Machine-learning estimates for possibly hypothetical materials (not simulated directly):

When Bi1 Cs7 Sn7 Te17 (space group Imm2, #44) is calculated with ML-r2SCAN and r2SCAN+rVV10, the electronic permittivity is 7.28.